Predictions of a model fitted to DFT for materials that may not exist:

AgInSeS (I2₁2₁2₁) was studied in ML-r²SCAN, where its bulk modulus K equals 55 GPa.
Within ML-r²SCAN, FeGa8(BCl3)(BCl4)7 (P1) is found to have a modulus of rigidity of 3.62 GPa.
Within ML-HSE, Cs₂K₄TeAs₂Se₁₃ (C2/c) is found to have an estimated energy gap of 1.97 eV.
The (01-15) facet of Ho₂RuZn₃ (R-3m) was studied in ML-r²SCAN, where its surface energy σ equals 1.38 J/m².
Within ML-r2SCAN with HSE06 band edges, Mn at the Y position in Y₂(CO₃)₃ (I2₁3) (remark: further charges may be stable) is found to have a (0/-1) thermodynamic transition level above the valence band edge of 3.08 eV.
Within ML-r²SCAN, Ta2Ni on BP(110) is found to have a specific interfacial energy of 1.29 J/m².
the Ge–Zn₀.₁₂₅Mg₀.₈₇₅S₀.₈₇₅Se₀.₁₂₅ heterointerface, pseudomorphic on Ge(001) was studied in ML-HSE06+SOC (remark: this method failed a lab check), where its valence band offset (Ge relative to Zn₀.₁₂₅Mg₀.₈₇₅S₀.₈₇₅Se₀.₁₂₅) equals 2.46 eV.
amorphous lanthanum tantalum lead oxide (La₀.₅₆Ta₀.₃₄Pb₀.₁O₁.₇₉) was studied in ML-r²SCAN (remark: a learned potential made the glass), where its zero-frequency dielectric constant equals 22.9.
Within ML-r²SCAN, the Sn₃Ni/a-HfO₂ interface, with 4.5 interfacial O atoms per nm² (remark: a learned potential made the glass; this method failed a lab check) is found to have a metal gate effective work function of 4.80 eV.
Within ML-r²SCAN, LiTm(SO₄)₂ (P2₁/m) (at 300 K) is found to have a κ_lat without phonon-isotope scattering of 2.45 W m-1 K-1.
Within ML-DD-RSH-CAM, Nb at the Mo position in P-phase Cu₂MoS₄ (remark: further charges may be stable) is found to have a (0/-1) thermodynamic transition level above the valence band edge of 0.83 eV.
Within ML-r²SCAN, ZnO(0001) contacted by HfAl₃ is found to have a specific interfacial energy of -3.88 J/m².
Within ML-HSE, Rb2Na2HfO4 (C2/m) is found to have an electronic contribution to the dielectric constant of 2.73.
Vanadium at the Y position in Y₂Si₂O₇ (P2₁/m) was studied in ML-HSE (remark: further charges may be stable), where its (+1/0) thermodynamic transition level above the valence band edge equals 1.90 eV.
Within ML-r²SCAN, the Al₃Fe/a-HfO₂ interface (remark: a learned potential made the glass; this method failed a lab check) is found to have a metal gate effective work function of 3.45 eV.
Within ML-r2SCAN+rVV10 with HSE06 band edges, Ba₂ZnAs₂(010)/Sb₂AsS₂(20-1) is found to have a valence band offset (Ba₂ZnAs₂ relative to Sb₂AsS₂) of 0.07 eV.
NbPt₂I₂ (C2/m) was studied in ML-optB86b-vdW, where its ΔEf equals -0.35 eV per atom.
hexagonal C(0001)/Zr₃O(11-23), fit 2 was studied in ML-r2SCAN+rVV10 (remark: this method failed a lab check), where its work per unit area to separate the interface into two free surfaces equals 1.47 J/m².
ZnNi₃P₄O₁₂F₄ (P-1) was studied in ML-r²SCAN, where its average electron effective mass equals 28 mₑ.
Within ML-r²SCAN, SrThAl₆H₂O₁₃ (C2/c) (remark: without LO-TO splitting) is found to have a top zone-centre optical mode of 2873 cm^-1.
The (100) facet of Ca₃Mg₃ZnHg₂Te₉ (I-4m2) (from the bulk band edges) was studied in ML-r2SCAN+rVV10, where its E_vac − E_VBM equals 5.52 eV.
The (1-10) facet of Rb₈B₃Rh₂NO₁₄ (P1) was studied in ML-r²SCAN, where its E_vac − E_VBM equals 3.02 eV.
Within ML-r2SCAN with HSE06 band edges, Zr at the vanadium position in VBiO₄ (P-3m1) (in the growth that favours it most) (remark: further charges may be stable) is found to have a ΔHf (EF = E_VBM + Eg/2) of 1.27 eV.
Within ML-r2SCAN+D4, Mg₂Te₆P₂Pd₁₁ (R-3m) is found to have a bulk modulus K of 97 GPa.